Q: What does ML-DFT (r2SCAN) give for a-Al2O3 with a crystalline Ta3ZrC4 overlayer, interfacial oxygen 4.5 nm⁻² (remark: a learned potential made the glass; this method failed a lab check)?
A: The EWF is 4.00 eV.

Task: estimate the ML-DFT (r2SCAN) result for a-ZrO2 with a largely disordered Zr3Rh overlayer (remark: a learned potential made the glass; this method failed a lab check).
Answer: EWF 3.61 eV

Task: estimate the ML-DFT (r2SCAN) result for a-ZrO2 with a LaSn overlayer (remark: a learned potential made the glass; this method failed a lab check).
Answer: EWF 3.57 eV

Q: What does ML-DFT (r2SCAN) give for CuSi on amorphous Al2O3 (remark: a learned potential made the glass; this method failed a lab check)?
A: The EWF is 4.21 eV.

Task: estimate the ML-DFT (r2SCAN) result for crystalline Zr3Mo on amorphous HfO2 with 4.5 O/nm² between them (remark: a learned potential made the glass; this method failed a lab check).
Answer: EWF 3.55 eV

Q: What does ML-DFT (r2SCAN) give for a-HfO2 with a crystalline Zr3WN4 overlayer (remark: a learned potential made the glass; this method failed a lab check)?
A: The EWF is 3.95 eV.

Q: What does ML-DFT (r2SCAN) give for a-SiO2 with a Rh3Si overlayer (remark: a learned potential made the glass; this method failed a lab check)?
A: The EWF is 4.60 eV.

Q: What does ML-DFT (r2SCAN) give for a-Al2O3 with a Ta3Mg overlayer (remark: a learned potential made the glass; this method failed a lab check)?
A: The EWF is 3.45 eV.

Q: What does ML-DFT (r2SCAN) give for a-ZrO2 with a largely disordered NiTa overlayer (remark: a learned potential made the glass; this method failed a lab check)?
A: The EWF is 3.85 eV.

Task: estimate the ML-DFT (r2SCAN) result for a-HfSiO4 with a CoNb overlayer, interfacial oxygen 4.5 nm⁻² (remark: a learned potential made the glass; this method failed a lab check).
Answer: EWF 4.50 eV

Q: What does ML-DFT (r2SCAN) give for a-SiO2 with a crystalline TaZrN2 overlayer (remark: a learned potential made the glass; this method failed a lab check)?
A: The EWF is 4.40 eV.

Task: estimate the ML-DFT (r2SCAN) result for a-HfO2 with an AuMn overlayer, interfacial oxygen 7 nm⁻² (remark: a learned potential made the glass; this method failed a lab check).
Answer: EWF 5.33 eV

Task: estimate the ML-DFT (r2SCAN) result for a-ZrO2 with a crystalline TaZrC2 overlayer (remark: a learned potential made the glass; this method failed a lab check).
Answer: EWF 3.87 eV

Q: What does ML-DFT (r2SCAN) give for a-HfO2 with an AgSi overlayer (remark: a learned potential made the glass; this method failed a lab check)?
A: The EWF is 3.90 eV.

Task: estimate the ML-DFT (r2SCAN) result for a-Al2O3 with a ZrLu overlayer (remark: a learned potential made the glass; this method failed a lab check).
Answer: EWF 3.47 eV

Q: What does ML-DFT (r2SCAN) give for TiN on amorphous HfO2 with 2 O/nm² between them (remark: a learned potential made the glass; this method failed a lab check)?
A: The EWF is 4.24 eV.

Task: estimate the ML-DFT (r2SCAN) result for Pt3Sr on amorphous SiO2 (remark: a learned potential made the glass; this method failed a lab check).
Answer: EWF 3.29 eV

Task: estimate the ML-DFT (r2SCAN) result for a-HfO2 with a largely disordered CrHf overlayer (remark: a learned potential made the glass; this method failed a lab check).
Answer: EWF 3.56 eV

Task: estimate the ML-DFT (r2SCAN) result for a-ZrO2 with a PbZr overlayer (remark: a learned potential made the glass; this method failed a lab check).
Answer: EWF 3.75 eV

Task: estimate the ML-DFT (r2SCAN) result for a-ZrO2 with a largely disordered NiCu overlayer, interfacial oxygen 7 nm⁻² (remark: a learned potential made the glass; this method failed a lab check).
Answer: EWF 5.55 eV

Task: estimate the ML-DFT (r2SCAN) result for a-ZrO2 with a TcSi overlayer (remark: a learned potential made the glass; this method failed a lab check).
Answer: EWF 4.13 eV

Task: estimate the ML-DFT (r2SCAN) result for crystalline BeCr on amorphous HfO2 with 4.5 O/nm² between them (remark: a learned potential made the glass; this method failed a lab check).
Answer: EWF 4.10 eV

Q: What does ML-DFT (r2SCAN) give for a-ZrO2 with a CdHf overlayer (remark: a learned potential made the glass; this method failed a lab check)?
A: The EWF is 3.68 eV.

Task: estimate the ML-DFT (r2SCAN) result for a-HfO2 with a CuTi overlayer, interfacial oxygen 4.5 nm⁻² (remark: a learned potential made the glass; this method failed a lab check).
Answer: EWF 3.82 eV

Task: estimate the ML-DFT (r2SCAN) result for NbTa on amorphous HfO2 (remark: a learned potential made the glass; this method failed a lab check).
Answer: EWF 3.74 eV

Task: estimate the ML-DFT (r2SCAN) result for a-HfO2 with a crystalline NbW overlayer (remark: a learned potential made the glass; this method failed a lab check).
Answer: EWF 3.86 eV

Task: estimate the ML-DFT (r2SCAN) result for a-HfO2 with a crystalline MgTiC2 overlayer (remark: a learned potential made the glass; this method failed a lab check).
Answer: EWF 3.52 eV

Q: What does ML-DFT (r2SCAN) give for crystalline Zr3MoC4 on amorphous ZrO2 with 7 O/nm² between them (remark: a learned potential made the glass; this method failed a lab check)?
A: The EWF is 3.81 eV.

Q: What does ML-DFT (r2SCAN) give for a-ZrO2 with a Nb3Fe overlayer (remark: a learned potential made the glass; this method failed a lab check)?
A: The EWF is 3.90 eV.

Q: What does ML-DFT (r2SCAN) give for a-Al2O3 with a largely disordered CrMg overlayer, interfacial oxygen 4.5 nm⁻² (remark: a learned potential made the glass; this method failed a lab check)?
A: The EWF is 3.28 eV.

Task: estimate the ML-DFT (r2SCAN) result for Ta3Cr on amorphous Al2O3 (remark: a learned potential made the glass; this method failed a lab check).
Answer: EWF 3.87 eV

Task: estimate the ML-DFT (r2SCAN) result for a-HfO2 with a crystalline Tl3ZrC4 overlayer, interfacial oxygen 2 nm⁻² (remark: a learned potential made the glass; this method failed a lab check).
Answer: EWF 4.18 eV